Surrogate-model predictions

Within estimated HSE06, a nearest-neighbor S_O–S_O pair in c-In₂O₃ (remark: shallow levels aren't counted) is found to have a transition level above valence band (+6/+4) of 0.43 eV. Within surrogate HSE06, a nearest-neighbor Va_O–Niᵢ pair in baddeleyite-type HfO₂ (remark: shallow levels aren't counted) is found to have a transition level above valence band (+3/+2) of 2.22 eV. A nearest-neighbor Ga_Al–In_Al pair in sapphire (Al₂O₃) was studied in ML-predicted HSE06 (remark: shallow levels aren't counted), where its transition level above valence band (+1/0) equals 0.25 eV.